Surrogate-model predictions

Q: What does ML-estimated DFT-HSE06 give for substitutional C on the Hf site neighboring a Cu interstitial in monoclinic hafnium dioxide in P2$_{1}$/c?
A: The pairing energy for neutral defects (positive means attraction) is 2.96 eV.